Estimated by a model fitted to DFT

{"formula": "antiperovskite Ti3InN(110)/cubic Cs2PbCl6(110) junction", "xc": "ML-estimated r²SCAN+rVV10", "remark": "this method failed a lab check: work of separation", "work of separation [J/m²]": 2.3}
{"formula": "tetragonal CoSn2(100)/bcc Ta(110) junction", "xc": "ML-estimated r²SCAN+rVV10", "work of separation [J/m²]": 2.8}